Estimated by a model fitted to DFT

With ML-predicted HSE06, we obtain for hafnium substituting for aluminum paired with the beryllium interstitial (Hf_Al–Be_i) in θ-Al2O3 (C2/m) an association energy for (Hf_Al-Be_i)• formed from Hf_Al• + Be_i× (positive means attraction) of 0.91 eV.
With surrogate HSE06, we obtain for interstitial F next to interstitial Mn in 4H-SiC (P63mc) an association energy for (F_i-Mn_i)′ formed from F_i′ + Mn_i× (positive means attraction) of 0.57 eV.
With ML-predicted HSE06, we obtain for nitrogen substituting for oxygen paired with tin substituting for hafnium (N_O–Sn_Hf) in monoclinic HfO2 (P2_1/c) (remark: shallow levels aren't counted) a charge-state transition level (5+/4+) referenced to the VBM of 0.57 eV.
With ML-HSE06, we obtain for silicon substituting for oxygen paired with the manganese interstitial (Si_O–Mn_i) in beta-Ga2O3 (C2/m) (remark: shallow levels aren't counted) a charge-state transition level (7+/6+) referenced to the VBM of 0.76 eV.
Calculations on diffusion of interstitial sulfur in wurtzite GaN (P6_3mc) (q=-2) with surrogate r2SCAN yield a migration barrier of 1.24 eV.
With estimated HSE06, we obtain for arsenic substituting for oxygen paired with nitrogen substituting for oxygen (As_O–N_O) in monoclinic ZrO2 (remark: shallow levels aren't counted) a charge-state transition level (0/2−) referenced to the VBM of 3.13 eV.